Machine-learning estimates, not calculations

| Crystal | Space group | System | Functional | Result |
|---|---|---|---|---|
| ZrSiO4 | I41/amd | migration of interstitial Sn, zircon-type, charge +2 | ML-HSE06 | migration energy 0.75 eV |
| ZrO2 | - | diffusing Cr interstitials, q = +2, monoclinic | ML-HSE06 | migration barrier 2.67 eV |